Values estimated by a neural network for materials that may not exist

ML-r2SCAN+rVV10 with HSE06 band edges run on hexagonal Ti(0001) on cubic Sc2O3(110) (remark: this method failed a lab check) finished: electron barrier = 1.0 eV